Compound  Symmetry  Case  Functional  Remark  Result
CsPSe2  P21/c  (010) surface  ML-r2SCAN+rVV10  -  E$_{vac}$ − E$_{VBM}$ 4.3 eV
TlCdIBr$_2$  P4/mmm  (111) surface  ML-r2SCAN  -  E$_{vac}$ − E$_{VBM}$ 6.4 eV
Ca$_2$ReC$_2$  Pnma  (011) surface  ML-r2SCAN  -  E$_{vac}$ − E$_F$ 1.9 eV
amorphous zinc silicon yttrium hafnium oxide (Zn$_{0.39}$Si$_{0.28}$Y$_{0.24}$Hf$_{0.09}$O$_{1.49}$)  -  -  ML-r2SCAN+rVV10  a learned potential made the glass  formation energy E$_f$ -2.9 eV/atom